ML estimates for real and hypothetical materials

When Ga0.8125In0.1875N/Ga0.4375Al0.5625N grown on GaN(10−10) is calculated with ML-HSE06+SOC (remark: this method failed a lab check), the conduction band offset E_c(Al0.5625Ga0.4375N) − E_c(In0.1875Ga0.8125N) is 1.04 eV.

When GaSb0.9375As0.0625/Al0.5In0.5Sb grown on In0.25Al0.75Sb(001) is calculated with ML-HSE06+SOC (remark: this method failed a lab check), the conduction band offset E_c(In0.5Al0.5Sb) − E_c(GaAs0.0625Sb0.9375) is 0.63 eV.

When In0.0625Al0.125Ga0.8125As0.75P0.25/In0.3125Ga0.6875As0.1875P0.8125 grown on GaAs(001) is calculated with ML-HSE06+SOC (remark: this method failed a lab check), the conduction band offset E_c(In0.3125Ga0.6875As0.1875P0.8125) − E_c(In0.0625Al0.125Ga0.8125As0.75P0.25) is 0.01 eV.

When In0.25Ga0.75As0.25P0.75/AlAs grown on Zn0.75Mg0.25S(001) is calculated with ML-HSE06+SOC (remark: this method failed a lab check), the conduction band offset E_c(AlAs) − E_c(In0.25Ga0.75As0.25P0.75) is -0.42 eV.

We ran ML-HSE06+SOC on GaAs0.25P0.5Sb0.25/In0.3125Al0.25Ga0.4375As0.25P0.75 grown on GaAs(110) (remark: this method failed a lab check) and found that its conduction band offset E_c(In0.3125Al0.25Ga0.4375As0.25P0.75) − E_c(GaAs0.25P0.5Sb0.25) is 0.03 eV.

When In0.1875Al0.625Ga0.1875P/Ge grown on AlP0.9375Sb0.0625(001) is calculated with ML-HSE06+SOC (remark: this method failed a lab check), the conduction band offset E_c(Ge) − E_c(In0.1875Al0.625Ga0.1875P) is 0.16 eV.

We ran ML-HSE06+SOC on Al0.8125Ga0.1875As0.5Sb0.5/In0.5Al0.125Ga0.375As0.125Sb0.875 grown on GaSb(001) (remark: this method failed a lab check) and found that its conduction band offset E_c(In0.5Al0.125Ga0.375As0.125Sb0.875) − E_c(Al0.8125Ga0.1875As0.5Sb0.5) is -0.29 eV.

We ran ML-HSE06+SOC on In0.25Ga0.75As0.8125Sb0.1875/InAs grown on InAs0.9375Sb0.0625(001) (remark: this method failed a lab check) and found that its conduction band offset E_c(InAs) − E_c(In0.25Ga0.75As0.8125Sb0.1875) is -0.14 eV.

We ran ML-HSE06+SOC on Al0.5Ga0.5As/AlP on GaAs0.8125Sb0.1875(001) (remark: this method failed a lab check) and found that its conduction band offset E_c(AlP) − E_c(Al0.5Ga0.5As) is -0.65 eV.

We ran ML-HSE06+SOC on Ga0.625Al0.375As/InP grown on GaAs(110) (remark: this method failed a lab check) and found that its conduction band offset E_c(InP) − E_c(Al0.375Ga0.625As) is -0.43 eV.

We ran ML-HSE06+SOC on Al0.125In0.875As/In0.625Al0.375As0.8125Sb0.1875 grown on InP(001) (remark: this method failed a lab check) and found that its conduction band offset E_c(In0.625Al0.375As0.8125Sb0.1875) − E_c(In0.875Al0.125As) is 0.37 eV.

We ran ML-HSE06+SOC on Hg0.125Mg0.875Se0.625Te0.375/AlAs0.1875Sb0.8125 on GaSb(001) (remark: this method failed a lab check) and found that its conduction band offset E_c(AlAs0.1875Sb0.8125) − E_c(Hg0.125Mg0.875Se0.625Te0.375) is 0.45 eV.

We ran ML-HSE06+SOC on Ge0.875Si0.125/Ge grown on ZnSe(110) (remark: this method failed a lab check) and found that its conduction band offset E_c(Ge) − E_c(Si0.125Ge0.875) is 0.02 eV.

When InAs/GaP0.25As0.75 grown on In0.8125Al0.1875P(001) is calculated with ML-HSE06+SOC (remark: this method failed a lab check), the conduction band offset E_c(GaAs0.75P0.25) − E_c(InAs) is 0.57 eV.

We ran ML-HSE06+SOC on Al0.0625Ga0.9375As0.5625Sb0.4375/AlSb grown on InP0.6875Sb0.3125(001) (remark: this method failed a lab check) and found that its conduction band offset E_c(AlSb) − E_c(Al0.0625Ga0.9375As0.5625Sb0.4375) is 0.85 eV.

When GaP0.8125As0.1875/Zn0.375Mg0.625S0.4375Se0.5625 grown on In0.4375Ga0.5625P(001) is calculated with ML-HSE06+SOC (remark: this method failed a lab check), the conduction band offset E_c(Zn0.375Mg0.625S0.4375Se0.5625) − E_c(GaAs0.1875P0.8125) is 0.13 eV.

When GaP0.875As0.125/In0.375Ga0.625As0.75P0.25 grown on GaAs0.625P0.375(001) is calculated with ML-HSE06+SOC (remark: this method failed a lab check), the conduction band offset E_c(In0.375Ga0.625As0.75P0.25) − E_c(GaAs0.125P0.875) is -0.27 eV.

When In0.125Ga0.875As0.1875Sb0.8125/Al0.0625In0.9375As grown on GaSb(001) is calculated with ML-HSE06+SOC (remark: this method failed a lab check), the conduction band offset E_c(In0.9375Al0.0625As) − E_c(In0.125Ga0.875As0.1875Sb0.8125) is -0.52 eV.

When GaSb/AlSb0.4375As0.5625 grown on InP(001) is calculated with ML-HSE06+SOC (remark: this method failed a lab check), the conduction band offset E_c(AlAs0.5625Sb0.4375) − E_c(GaSb) is -0.09 eV.

We ran ML-HSE06+SOC on Si0.15625Ge0.84375/Si0.03125Ge0.96875 on GaAs(001) (remark: this method failed a lab check) and found that its conduction band offset E_c(Si0.03125Ge0.96875) − E_c(Si0.15625Ge0.84375) is -0.02 eV.

When In0.6875Ga0.3125As0.5625Sb0.4375/Ga0.0625Al0.9375Sb grown on GaSb(001) is calculated with ML-HSE06+SOC (remark: this method failed a lab check), the conduction band offset E_c(Al0.9375Ga0.0625Sb) − E_c(In0.6875Ga0.3125As0.5625Sb0.4375) is 1.12 eV.

When In0.0625Al0.0625Ga0.875As0.625P0.3125Sb0.0625/In0.25Al0.75As0.5Sb0.5 grown on Ge(001) is calculated with ML-HSE06+SOC (remark: this method failed a lab check), the conduction band offset E_c(In0.25Al0.75As0.5Sb0.5) − E_c(In0.0625Al0.0625Ga0.875As0.625P0.3125Sb0.0625) is 0.02 eV.

We ran ML-HSE06+SOC on Ga0.1875In0.8125As/In0.4375Al0.1875Ga0.375As0.6875Sb0.3125 grown on MgS(110) (remark: this method failed a lab check) and found that its conduction band offset E_c(In0.4375Al0.1875Ga0.375As0.6875Sb0.3125) − E_c(In0.8125Ga0.1875As) is 0.39 eV.

We ran ML-HSE06+SOC on Ga0.1875In0.8125As/Al0.6875Ga0.3125As0.625Sb0.375 grown on GaAs(001) (remark: this method failed a lab check) and found that its conduction band offset E_c(Al0.6875Ga0.3125As0.625Sb0.375) − E_c(In0.8125Ga0.1875As) is 0.80 eV.